Estimates for ideal, clean interfaces

{"compound": "I4/mcm Mo5Si3(100) on Ia-3 AgSbF6(100)", "method": "surrogate r²SCAN+rVV10", "remark": "this method failed a lab check: work of separation", "ideal work of separation (W_sep) [J m-2]": 2.32}
{"compound": "cubic TiN(100) grown on CsCl-type TiRe(100)", "method": "surrogate r²SCAN+rVV10", "ideal work of separation (W_sep) [J m-2]": 6.17}
{"compound": "P213 CoSi(110) on Fm-3m ThGe(100)", "method": "surrogate r²SCAN+rVV10", "ideal work of separation (W_sep) [J m-2]": 2.29}
{"compound": "cubic NiAl(110) grown on monoclinic Ni3Sn4(100)", "method": "surrogate r²SCAN+rVV10", "ideal work of separation (W_sep) [J m-2]": 2.7}
{"compound": "orthorhombic TaNi3(010) grown on hexagonal TiSe(10-10)", "method": "surrogate r²SCAN+rVV10", "ideal work of separation (W_sep) [J m-2]": 3.03}
{"compound": "P63/mmc Er(10-11) on Cmcm LaRh(001)", "method": "surrogate r²SCAN+rVV10", "ideal work of separation (W_sep) [J m-2]": 2.24}
{"compound": "P63/mmc V2AlC(0001) on P3121 AlAsO4(01-12)", "method": "surrogate r²SCAN+rVV10", "remark": "this method failed a lab check: work of separation", "ideal work of separation (W_sep) [J m-2]": 3.58}
{"compound": "cubic K2O(111) grown on orthorhombic Rb2Se3(110)", "method": "surrogate r²SCAN+rVV10", "ideal work of separation (W_sep) [J m-2]": 0.44}
{"compound": "P-3m1 Ag2F(01-11) on P63/mmc PdTe(10-10)", "method": "surrogate r²SCAN+rVV10", "ideal work of separation (W_sep) [J m-2]": 0.87}
{"compound": "cubic Mg2Ge(111) grown on rhombohedral KLaTe2(0001)", "method": "surrogate r²SCAN+rVV10", "ideal work of separation (W_sep) [J m-2]": 0.48}
{"compound": "Sn(100) on LiYF4(101)", "method": "surrogate r²SCAN+rVV10", "remark": "this method failed a lab check: a work of adhesion's change between two substrates", "separation work [J m-2]": 0.28}
{"compound": "Be(0001) on C54-structured TiSi2(001)", "method": "surrogate r²SCAN+rVV10", "remark": "this method has passed no lab check, and failed one on pairs that react", "separation work [J m-2]": 2.72}